amorphous Si₀.₅₃Zr₀.₃Mg₀.₁₇O₁.₂₉N₀.₃₆; ML-r2SCAN+rVV10 (remark: a learned potential made the glass); mass density: 3.60 g/cm³